Properties predicted by machine learning for materials that may not exist (not first-principles results).

We ran an ML model of a dielectric-dependent hybrid with spin–orbit coupling on the β-Ga1.75Al0.25O3/β-Al0.75In0.5Ga0.75O3 interface on a (−201) β-AlIn0.5Ga0.5O3 substrate (remark: this method failed a lab check) and found that its electron barrier from the first layer into the second is 0.15 eV.

When the PbHfO3/LaY0.25Lu0.75O3 interface on a (001) KTa0.5Nb0.5O3 substrate is calculated with an ML model of a dielectric-dependent hybrid with spin–orbit coupling (remark: this method failed a lab check), the electron barrier from the first layer into the second is 3.29 eV.

We ran an ML model of a dielectric-dependent hybrid with spin–orbit coupling on β-Al1.5In0.5O3/β-Al1.25Ga0.75O3 on β-Ga2O3(001) (remark: this method failed a lab check) and found that its electron barrier from the first layer into the second is 0.27 eV.

When the LaY0.25Sc0.75O3/Ag0.5K0.5NbO3 interface on a (001) Sr0.5Pb0.5SnO3 substrate is calculated with an ML model of a dielectric-dependent hybrid with spin–orbit coupling (remark: this method failed a lab check), the electron barrier from the first layer into the second is -3.24 eV.

We ran an ML model of a dielectric-dependent hybrid with spin–orbit coupling on the LaScO3/Na0.5K0.5SbO3 interface on a (001) Sr0.5Pb0.5TiO3 substrate (remark: this method failed a lab check) and found that its electron barrier from the first layer into the second is -4.04 eV.

We ran an ML model of a dielectric-dependent hybrid with spin–orbit coupling on the LaScO3/La0.5Bi0.5In0.5Y0.5O3 interface on a (001) LaInO3 substrate (remark: this method failed a lab check) and found that its electron barrier from the first layer into the second is -1.27 eV.

When the AgNbO3/LaY0.75Al0.25O3 interface on a (001) PbHf0.75Sn0.25O3 substrate is calculated with an ML model of a dielectric-dependent hybrid with spin–orbit coupling (remark: this method failed a lab check), the electron barrier from the first layer into the second is 3.52 eV.

We ran an ML model of a dielectric-dependent hybrid with spin–orbit coupling on the Pb0.5Ba0.5SnO3/KTaO3 interface on a (001) LaAl0.5In0.5O3 substrate (remark: this method failed a lab check) and found that its electron barrier from the first layer into the second is 0.35 eV.